Estimated by a model fitted to DFT

Q: What does estimated HSE06 give for C on N's site next to Na on B's site in h-BN [P63/mmc] (remark: shallow levels aren't counted)?
A: The E(-2/-3) - E_VBM is 4.92 eV.

Q: What does surrogate HSE06 give for the complex formed by nickel in an interstitial position and a substitutional beryllium impurity at the yttrium site in cubic yttrium sesquioxide (remark: shallow levels aren't counted)?
A: The E(+2/+1) - E_VBM is 1.07 eV.

Task: estimate the ML-HSE06 result for Ti on Hf's site next to interstitial Mn in HfO2 [Pca21] (remark: shallow levels aren't counted).
Answer: E(-4/-5) - E_VBM 6.05 eV

Q: What does estimated HSE06 give for Mo on Al's site next to S on N's site in wurtzite AlN [P63mc] (remark: shallow levels aren't counted)?
A: The E(-1/-2) - E_VBM is 5.43 eV.

Q: What does ML-predicted HSE06 give for the complex formed by a substitutional zinc impurity at the germanium site and a substitutional magnesium impurity at the germanium site in hexagonal germanium(IV) oxide (remark: shallow levels aren't counted)?
A: The E(-3/-4) - E_VBM is 4.62 eV.

Q: What does surrogate HSE06 give for the complex formed by a silicon-site vacancy and a substitutional sulfur impurity at the silicon site in zincblende Si₀.₅Ge₀.₅ (atomically ordered alloy) (remark: shallow levels aren't counted)?
A: The E(+1/0) - E_VBM is 0.22 eV.

Task: estimate the surrogate HSE06 result for the complex formed by nitrogen in an interstitial position and a substitutional indium impurity at the gallium site in zincblende gallium monoarsenide (remark: shallow levels aren't counted).
Answer: E(+1/0) - E_VBM 0.29 eV

Task: estimate the ML-estimated HSE06 result for the complex formed by a substitutional calcium impurity at the zirconium site and a substitutional barium impurity at the zirconium site in monoclinic zirconium(IV) oxide [P2₁/c, No. 14] (remark: shallow levels aren't counted).
Answer: E(+1/0) - E_VBM 0.68 eV

Task: estimate the ML-HSE06 result for the complex formed by lithium in an interstitial position and a substitutional zinc impurity at the carbon site in 4H-carborundum [P6₃mc, No. 186] (remark: shallow levels aren't counted).
Answer: E(+2/+1) - E_VBM 0.17 eV

Q: What does ML-HSE06 give for the complex formed by a substitutional tellurium impurity at the oxygen site and a substitutional antimony impurity at the hafnium site in ordered Hf₀.₅Zr₀.₅O₂ [Pc, No. 7] (atomically ordered alloy) (remark: shallow levels aren't counted)?
A: The E(+1/-1) - E_VBM is 3.91 eV.

Task: estimate the ML-estimated HSE06 result for the complex formed by iron in an interstitial position and a substitutional sulfur impurity at the nitrogen site in beta-trisilicon tetranitride (remark: shallow levels aren't counted).
Answer: E(0/-1) - E_VBM 4.22 eV

Task: estimate the ML-HSE06 result for Zr on Sn's site next to interstitial Sn in rutile SnO2 [P42/mnm] (remark: shallow levels aren't counted).
Answer: E(+4/+2) - E_VBM 2.07 eV

Q: What does ML-estimated HSE06 give for Zr on La's site next to a vacancy of Al in rhombohedral LaAlO3 [R-3c] (remark: shallow levels aren't counted)?
A: The E(+2/+1) - E_VBM is 0.57 eV.

Q: What does surrogate HSE06 give for the complex formed by chromium in an interstitial position and a substitutional lithium impurity at the zinc site in InGaZnO₄ (indium gallium zinc oxide) [P2/m, No. 10] (atomically ordered alloy) (remark: shallow levels aren't counted)?
A: The E(+2/+1) - E_VBM is 1.79 eV.

Task: estimate the ML-estimated HSE06 result for the complex formed by a substitutional titanium impurity at the gallium site and a substitutional copper impurity at the gallium site in wurtzite gallium mononitride (remark: shallow levels aren't counted).
Answer: E(0/-1) - E_VBM 1.25 eV

Q: What does ML-HSE06 give for the complex formed by chromium in an interstitial position and palladium at a substitutional site in diamond cubic elemental silicon (remark: shallow levels aren't counted)?
A: The E(+1/0) - E_VBM is 0.36 eV.

Q: What does ML-HSE06 give for a vacancy of O next to interstitial Li in β-Ga2O3 [C2/m] (remark: shallow levels aren't counted)?
A: The E(+3/+1) - E_VBM is 2.39 eV.

Q: What does ML-HSE06 give for Ag on Al's site next to C on Al's site in alpha-Al2O3 [R-3c] (remark: shallow levels aren't counted)?
A: The E(-3/-5) - E_VBM is 6.64 eV.

Task: estimate the ML-estimated HSE06 result for the complex formed by a molybdenum self-interstitial and a substitutional bromine impurity at the sulfur site in molybdenite (moly disulfide) [P6₃/mmc, No. 194] (remark: shallow levels aren't counted).
Answer: E(+1/0) - E_VBM 1.41 eV

Q: What does ML-predicted HSE06 give for the complex formed by a substitutional zirconium impurity at the beryllium site and a beryllium-on-oxygen antisite defect in wurtzite beryllium monoxide [P6₃mc, No. 186] (remark: shallow levels aren't counted)?
A: The E(+1/0) - E_VBM is 4.4 eV.

Q: What does ML-HSE06 give for the complex formed by lithium in an interstitial position and a substitutional selenium impurity at the oxygen site in anatase (titanium(IV) oxide) (remark: shallow levels aren't counted)?
A: The E(+7/+5) - E_VBM is 1.27 eV.

Q: What does estimated HSE06 give for Ge on Si's site next to Li on Si's site in Si2N2O [Cmc21] (remark: shallow levels aren't counted)?
A: The E(+1/0) - E_VBM is 0.61 eV.

Q: What does ML-estimated HSE06 give for Sc on Si's site next to a vacancy of Si in alpha-quartz SiO2 [P3221] (remark: shallow levels aren't counted)?
A: The E(-3/-5) - E_VBM is 6.27 eV.

Q: What does estimated HSE06 give for the complex formed by a substitutional yttrium impurity at the silicon site and a substitutional nickel impurity at the hafnium site in HfSiO₄ (hafnium(IV) silicate) [I4₁/amd, No. 141] (remark: shallow levels aren't counted)?
A: The E(-2/-3) - E_VBM is 2.71 eV.

Task: estimate the ML-HSE06 result for the complex formed by indium at a substitutional site and fluorine at a substitutional site in cubic diamond (carbon) (remark: shallow levels aren't counted).
Answer: E(-1/-2) - E_VBM 4.34 eV

Task: estimate the ML-HSE06 result for the complex formed by an oxygen-site vacancy and a substitutional magnesium impurity at the zirconium site in zircon-type ZrSiO₄ (remark: shallow levels aren't counted).
Answer: E(+2/0) - E_VBM 0.56 eV

Task: estimate the estimated HSE06 result for Al on Ce's site next to Cl on O's site in ceria (CeO2) [Fm-3m] (remark: shallow levels aren't counted).
Answer: E(+4/+2) - E_VBM 0.64 eV